Surrogate-model predictions

1. CuZn (110) coating on B-type pentoxide-type Nb2O5 (110): ML-estimated r²SCAN+rVV10 (remark: this method failed a lab check: a work of adhesion's change between two substrates) work of separation W_sep 0.88 J m⁻²
2. cubic Rb2S (110)/cubic GaN (110): ML-estimated r²SCAN+rVV10 work of separation W_sep 0.89 J m⁻²
3. FeSi-type PdGa (111)/face-centered cubic Au (111): ML-estimated r²SCAN+rVV10 work of separation W_sep 2.41 J m⁻²
4. cubic Ba3SnO (100)/scheelite-type SrZnF4 (001): ML-estimated r²SCAN+rVV10 (remark: this method failed a lab check: work of separation) work of separation W_sep 1.13 J m⁻²
5. trigonal NiTe2 (0001)/tetragonal AgAuF4 (112): ML-estimated r²SCAN+rVV10 (remark: this method failed a lab check: work of separation) work of separation W_sep 0.44 J m⁻²
6. Cu (001) coating on TaN (10−10) (tungsten carbide type): ML-estimated r²SCAN+rVV10 (remark: this method has passed no lab check, and failed one on pairs that react) work of separation W_sep 2.13 J m⁻²
7. cubic LaMg2 (100)/cubic InP (110): ML-estimated r²SCAN+rVV10 (remark: this method failed a lab check: work of separation) work of separation W_sep 2.38 J m⁻²
8. tetragonal YB4 (001)/pyrochlore Bi2Ir2O7 (100): ML-estimated r²SCAN+rVV10 work of separation W_sep 3.63 J m⁻²
9. α-Co2Si (100)/monoclinic NbSe3 (001): ML-estimated r²SCAN+rVV10 work of separation W_sep 2.47 J m⁻²
10. monoclinic Sr2Ru3O10 (10-1)/hexagonal NbN (10-10): ML-estimated r²SCAN+rVV10 work of separation W_sep 1.59 J m⁻²
11. MgCu2-type HfMo2 (100)/hexagonal AuSn (0001): ML-estimated r²SCAN+rVV10 work of separation W_sep 3.83 J m⁻²
12. trigonal CaMg2Sb2 (10-11)/orthorhombic ZnAs (001): ML-estimated r²SCAN+rVV10 work of separation W_sep 0.87 J m⁻²